# Neural-network predictions for real and hypothetical materials (not first-principles results)

| crystal | method | remark | energy of formation from the elements [eV/atom] |
|---|---|---|---|
| amorphous Ge15S42Se43 | ML-r2SCAN+rVV10 | a learned potential made the glass | -0.05 |
| a-Si$_{0.83}$Ca$_{0.17}$O$_{1.83}$ | ML-r2SCAN+rVV10 | a learned potential made the glass | -3.04 |